1. Hg2CdGeSe4 (I-42m), Co on Ge's site: ML-DD-RSH-CAM (remark: further charges may be stable) trap level Et − Ev (0/−1) 0.2 eV
2. CuGaI3Cl (P1, no. 1): ML-r2SCAN and r2SCAN+rVV10 ion-clamped dielectric constant 4.4
3. V2CoRhSi2 (Pm, no. 6): ML-r²SCAN mh 1.5 m0
4. BaTa2O6 (barium metatantalate) (C222, no. 21), Ba vacancy hopping, ion charge: 2, path: the easiest: ML-r2SCAN on a learned potential's paths migration barrier Em 2.5 eV
5. Si–Y–O–N glass (28.1 at.% Si, 10.4 at.% Y, 40.6 at.% O and 20.9 at.% N): ML-r2SCAN with HSE06's shift (remark: a learned potential made the glass; this method failed a lab check) predicted Tauc band gap 4.9 eV
6. Bi4GeS7 (R3, no. 146): ML-r2SCAN+rVV10 E_f -0.4 eV per atom
7. CsCrRuF9 (C2, no. 5): ML-r2SCAN+U (remark: without LO-TO splitting) top zone-centre optical mode 671 cm-1
8. La2CuAg3 (Fmmm, no. 69): ML-r²SCAN bulk modulus B 64 GPa
9. Y4Ga4Si8Pd (P42/nmc): ML-r²SCAN bulk modulus B 93 GPa
10. TiCoTe glass (atomic ratio Ti:Co:Te = 10:5:85): ML-r²SCAN (remark: a learned potential made the glass; the modulus is about 15% above a fully relaxed glass's) Young's modulus 22 GPa
11. Hf3S2 (P63/mmc, no. 194), (10-12) facet: ML-r2SCAN+D4 γ_surf 2.0 J m⁻²
12. InP/Zn0.375Cd0.0625Mg0.5625S0.4375Se0.5625 heterojunction on a (001) InP substrate: ML-HSE06 with spin–orbit coupling (remark: this method failed a lab check) conduction band offset of Zn0.375Cd0.0625Mg0.5625S0.4375Se0.5625 with respect to InP 0.6 eV
13. P63/mmc Mo2GaC(0001) on P21/c As2Se3(010): ML-r2SCAN+rVV10 with HSE06 band edges (remark: this method failed a lab check) Ec − EF at the interface 1.2 eV
14. SrCa2VF8 (P2/m), (131) surface: ML-r2SCAN+U γ_surf 0.5 J m⁻²
15. Sr2Pt4Zn3Ga (P-4m2, no. 115): ML-r²SCAN Drude plasma energy ħΩ_p 4.3 eV
16. CuP4N7 (P-4, no. 81): ML-r²SCAN αV/3 at 300 K 3 ppm/K
17. Sr2Tl2SbW3O16 (Pmn21, no. 31), temp. 300 K: ML-r2SCAN+U κL (isotopically pure) 1.2 W/(m K)
18. amorphous Al63Sr28Si9 oxide: ML-HSE (remark: a learned potential made the glass) predicted electronic band gap taking tail states into account 5.0 eV
19. Ca2LuInTe4 (Cmmm): ML-r²SCAN E_f -1.5 eV per atom
20. GeAsTeS glass (atomic ratio Ge:As:Te:S = 45:19:11:25): an ML model of a learned potential ρ 4.4 g/cm³
21. HgCd2BeTe4 (Pmm2, no. 25), (100) facet: ML-r2SCAN+rVV10 γ_surf 0.4 J m⁻²
22. BaScCoCu4P2Ru (I-4m2, no. 119): ML-r²SCAN E_f -0.5 eV per atom
23. a-Y2O3 gate dielectric on Ge: ML-r2SCAN with hybrid band edges (remark: a learned potential made the glass; this method failed a lab check) conduction band offset of Y2O3 with respect to Ge 2.4 eV
24. Ca2RuS4 (P4122, no. 91), (001) facet: ML-r²SCAN ionization energy 4.4 eV
25. Zr16GaPb10C8 (P-6m2), (0001) surface: ML-r²SCAN γ_surf 0.2 J m⁻²
26. Li2SnBr4 (C2/m): ML-r2SCAN+rVV10 mh 0.8 m0
27. Er3CsSnS7 (P63, no. 173): ML-r²SCAN (remark: without LO-TO splitting) top zone-centre optical mode 384 cm-1
28. La–Si–O–N glass (21.6 at.% La, 19.2 at.% Si, 36.1 at.% O and 23.1 at.% N): ML-r²SCAN (remark: a learned potential made the glass) static dielectric constant ε0 19
29. Ga–Si–O glass (25.1 at.% Ga, 12.4 at.% Si and 62.5 at.% O): ML-r²SCAN (remark: a learned potential made the glass) static dielectric constant ε0 8
30. amorphous Ho0.6Si0.4O1.7 on GaN: ML-r2SCAN with hybrid band edges (remark: a learned potential made the glass; this method failed a lab check; 4f levels left out) conduction band offset of Ho0.6Si0.4O1.7 with respect to GaN 2.5 eV
31. amorphous SiO2/HfO2 interface modified by an oxide layer of 75 at.% P and 25 at.% Pa on a cation basis: ML-r²SCAN (remark: a learned potential made the glass; this method failed a lab check; the HfO2 is largely crystalline) threshold voltage shift ΔVth -0.56 V
32. Ba3SrPt6O16 (R-3m), La on Ba's site: ML-r2SCAN with HSE06 band edges (remark: further charges may be stable) trap level Et − Ev (+1/0) 2.0 eV